Rough figures, taken from calculations and perturbed at random.

Applied to a substitutional Mg impurity (Ge or Si site) at the Si0.75Ge0.25-on-Si(001) interface (1.69×10¹⁴ cm⁻²) (remark: the alloy is an ordered stand-in), approximate DFT-r2SCAN gives the E(impurity in Si0.75Ge0.25) − E(impurity in Si) as -0.28 eV.
Going by approximate DFT-HSE06, the E(impurity in Si0.5Ge0.5) − E(impurity in Si) for H in an interfacial interstitial site of the Si0.5Ge0.5/Si(111) heterostructure (1.95×10¹⁴ cm⁻²) (remark: the alloy is an ordered stand-in) should be -0.02 eV.
Within the approximate DFT-HSE06 approximation, the E(impurity in Si0.5Ge0.5) − E(impurity in Si) for Se in place of Ge or Si at the interface of Si0.5Ge0.5 on Si(001) (1.69×10¹⁴ per cm²) (remark: the alloy is an ordered stand-in) takes the value 0.09 eV.
System: H in an interfacial interstitial site of the Si0.5Ge0.5/Ge(001) heterostructure (1.55×10¹⁴ cm⁻²) (remark: the alloy is an ordered stand-in); functional: approximate DFT-HSE06; E(impurity in Si0.5Ge0.5) − E(impurity in Ge): -0.3 eV.
